tetragonal B4 S1 Se11 W4 in I41/acd by ML-r2SCAN -> high-frequency dielectric constant ε∞ (r2SCAN) 9.3
Ca6Ga2Sn in Immm, (112) surface by ML-r2SCAN -> specific surface energy 0.66 J/m2
(001)-oriented monoclinic Au1 O6 Ta1 Zn2 surface in P21/m by ML-r2SCAN -> ionization energy 6.80 eV
Pnnm FeP2(010) on F-43m ZnS(100), fit 2 by ML-r2SCAN+rVV10 with HSE06 band edges -> VBM of FeP2 relative to ZnS 0.59 eV
LaSc0.5Al0.5O3/Sr0.5Pb0.5Sn0.75Ge0.25O3 interface grown on KTaO3(001) by an ML model of a dielectric-dependent hybrid + SOC (remark: this method failed a lab check) -> CBM of Sr0.5Pb0.5Sn0.75Ge0.25O3 relative to LaAl0.5Sc0.5O3 -2.93 eV
CaWO4 in I41/a, (101) surface by ML-r2SCAN -> specific surface energy 0.70 J/m2
InAsSe3 in C2/m, O on As's site by ML-r2SCAN+rVV10 with HSE06 band edges (remark: further charges may be stable) -> (+/0) level relative to the valence band maximum 0.35 eV
(001)-oriented monoclinic Ga4 O15 Ru3 Sn1 Zn1 surface in P21/m by ML-r2SCAN -> ionization energy 5.83 eV
Zn0.875Mg0.125O/Ga0.25Al0.75N interface grown on Al0.3125Ga0.6875N(0001) by ML-HSE06 + SOC (remark: this method failed a lab check) -> CBM of Al0.75Ga0.25N relative to Mg0.125Zn0.875O 1.16 eV
orthorhombic yttrium oxyorthogermanate in Pnma, temperature: 300 by ML-r2SCAN -> isotopically pure average lattice thermal conductivity at 300 K (r2SCAN, BTE) 9.0 W m-1 K-1
Si0.82Ca0.18O1.346N0.316 glass by ML-r2SCAN with HSE06's shift (remark: a learned potential made the glass; this method failed a lab check) -> predicted optical band gap (Tauc) 5.82 eV
Cr(110)/FeB-structured ZrSi(210) by ML-r2SCAN+rVV10 (remark: this method failed a lab check) -> separation work 3.46 J/m2